AuPSe3S (P1) by ML-r2SCAN+rVV10 => zero-point energy 35.4 meV atom⁻¹
Ca3Ho2B6O2F26 (P1) by ML-DFT (r2SCAN) => zero-point energy 78 meV atom⁻¹
Sr5Si3 (P63/mcm) by ML-DFT (r2SCAN) => zero-point energy 24.1 meV atom⁻¹
tetragonal PbSnIn8S16 (P41212) by ML-DFT (r2SCAN) => zero-point energy 34.9 meV atom⁻¹
tetragonal silver thioarsenate (Ag3AsS4) (I-42m) by ML-DFT (r2SCAN) => zero-point energy 30.8 meV atom⁻¹
monoclinic scandium(III) telluride (Sc2Te3) (P21/m) by ML-r2SCAN+rVV10 => zero-point energy 25.4 meV atom⁻¹
PdCrF6 (P-1) by ML-r2SCAN+U => zero-point energy 56.8 meV atom⁻¹
cubic Ga6Ca3Sr3Sb8 (I-43d) by ML-r2SCAN+rVV10 => zero-point energy 22.4 meV atom⁻¹
Ca7FeSi4O16 (P-1) by ML-r2SCAN+U => zero-point energy 75 meV atom⁻¹
orthorhombic SnCoY (Pnma) by ML-DFT (r2SCAN) => zero-point energy 26.1 meV atom⁻¹
antiperovskite BiMg3N by ML-DFT (r2SCAN) => zero-point energy 45.1 meV atom⁻¹
MgGe2Se4 (C2/m) by ML-r2SCAN+rVV10 => zero-point energy 26.7 meV atom⁻¹
hexagonal K2Hg3S3O9F2 (P63/mmc) by ML-r2SCAN+rVV10 => zero-point energy 68.4 meV atom⁻¹
cubic Pt3IrIn4 (Pm-3n) by ML-DFT (r2SCAN) => zero-point energy 19.8 meV atom⁻¹
orthorhombic divanadium carbide (V2C) (Pbcn) by ML-DFT (r2SCAN) => zero-point energy 73.0 meV atom⁻¹
triclinic Na6SrS4O16 (P-1) by ML-DFT (r2SCAN) => zero-point energy 82 meV atom⁻¹
monoclinic Zn2AgKCl6 (C2/c) by ML-r2SCAN+rVV10 => zero-point energy 27.3 meV atom⁻¹
cubic BiSnAg4 (F-43m) by ML-DFT (r2SCAN) => zero-point energy 14.8 meV atom⁻¹
monoclinic Au2BaSe2O2 (P21) by ML-DFT (r2SCAN) => zero-point energy 37.8 meV atom⁻¹
tetragonal K2GeO2 (I4/mmm) by ML-DFT (r2SCAN) => zero-point energy 42.7 meV atom⁻¹
tetragonal NaCsS (P4/nmm) by ML-DFT (r2SCAN) => zero-point energy 24.2 meV atom⁻¹
monoclinic TaYbCa2O6 (P21/c) by ML-r2SCAN+U => zero-point energy 59.5 meV atom⁻¹
AgCdZn2(BO3)2F (P-31c) by ML-DFT (r2SCAN) => zero-point energy 80 meV atom⁻¹
cubic InPtLi2 (F-43m) by ML-DFT (r2SCAN) => zero-point energy 38.5 meV atom⁻¹